Predictions of a model fitted to DFT.

Calculations on the (103) face of Ti2MnCuNi2Rh2 (P4/mmm, tetragonal) with ML-r2SCAN yield a work function of 4.39 eV.

With ML-r2SCAN, we obtain for Sr2MgMo3O9 (strontium magnesium molybdenum oxide) (C2/c, monoclinic) a bulk modulus of 170 GPa.

With ML-r²SCAN with HSE06 band edges, we obtain for N vacancy in GaAl3N4 (P3m1) (remark: further charges may be stable) a transition level above valence band (+1/0) of 3.86 eV.

Calculations on Mg3TiMnNiC2O11 (R-3, rhombohedral) with ML-r²SCAN+U+rVV10 yield a bulk modulus of 150 GPa.

With ML-r2SCAN, we obtain for InSiP (R3m, rhombohedral) (remark: without LO-TO splitting) a highest zone-center phonon frequency of 461 cm-1.

Calculations on amorphous Ca0.5Ta0.5O1.5N0.17 on a 1L WSe2 substrate with ML-r²SCAN with hybrid band edges (remark: a learned potential made the glass; this method failed a lab check) yield an electron barrier of 1.86 eV.

Calculations on body-centered cubic Nb(100) on cubic CoCr2O4(111) with ML-r²SCAN+rVV10 with HSE06 band edges (remark: this method failed a lab check) yield an electron barrier of 1.60 eV.

Calculations on interstitial S (S_i) diffusion in CdZnS2 (cadmium zinc sulfide) (P-4m2, tetragonal) (path: the easiest) with ML-HSE06 on a learned potential's paths yield a migration barrier of 0.55 eV.

Calculations on Sr2HfSnSi2O10 (Pna21) with ML-HSE06 (remark: without LO-TO splitting) yield a highest zone-center phonon frequency of 1033 cm-1.

Calculations on Zn2GaO2N (P63mc, hexagonal) (temperature: 300) with ML-r2SCAN yield a mean lattice thermal conductivity with one isotope of each element at 300 K by the Boltzmann equation in r2SCAN of 57 W/(m K).

With ML-r²SCAN with HSE06 band edges, we obtain for a vacant Ag site in AgSb2O6 (C2/c, monoclinic) (Δμ at the growth limit of lowest defect ΔHf) (remark: further charges may be stable) a formation energy with Fermi level in mid gap of 2.44 eV.

Calculations on hexagonal PtSn(10-10) on tetragonal BaO2(001) with ML-r²SCAN+rVV10 with HSE06 band edges (remark: this method failed a lab check) yield an electron barrier of 1.98 eV.

With ML-r2SCAN, we obtain for ZrSn3O8 (Immm) a bulk modulus of 208 GPa.

With ML-r2SCAN, we obtain for amorphous SiO2/HfO2 with an oxide layer of 50% Li and 50% Sc (remark: a learned potential made the glass; this method failed a lab check; the HfO2 is largely crystalline) a threshold shift of -0.590 V.

With ML-r²SCAN with HSE06 band edges, we obtain for the interface between Hf2Ni and c-BN(110) (remark: this method failed a lab check) an electron barrier of 3.25 eV.

With ML-r²SCAN with HSE06 band edges, we obtain for NbB on InAlAs2(001) (remark: this method failed a lab check) an electron barrier of 0.63 eV.

With ML-r²SCAN+rVV10 with HSE06 band edges, we obtain for orthorhombic BiInO3(110) deposited on cubic SrS(100) a valence offset (film less substrate) of -0.68 eV.

With ML-r2SCAN, we obtain for Sr3La5AlZnFe15Ge6 (P4/mmm, tetragonal) a plasma frequency of 1.82 eV.

Calculations on Si0.4Hf0.38Mg0.22Ox glass with ML-r²SCAN+rVV10 (remark: a learned potential made the glass) yield a formation energy of -3.27 eV/atom.

Calculations on the interchange of one Ba atom and one Y atom in Ba2YFe3O8 (barium yttrium iron oxide) (P4/mmm, tetragonal) (charge: 0) with ML-r²SCAN+U yield an energy to exchange two nearby atoms of 1.55 eV.

Calculations on Ga(010)/V-terminated 211 MAX-type V2AlC(0001) with ML-r²SCAN+rVV10 (remark: this method failed a lab check) yield a work of separation of 3.70 J/m².

With ML-r²SCAN with HSE06's shift, we obtain for AlBiOx glass (Al:Bi = 51:49) (remark: a learned potential made the glass; this method failed a lab check) a predicted Tauc gap of 3.62 eV.

Calculations on amorphous Se91Ti9 oxynitride with 9% N with an ML model of a learned potential yield a density of 3.80 g/cm³.

Calculations on Ba2Ra6Zn3Cd9Se20 (Aea2, orthorhombic) with ML-r2SCAN yield an electronic permittivity by r2SCAN of 5.90.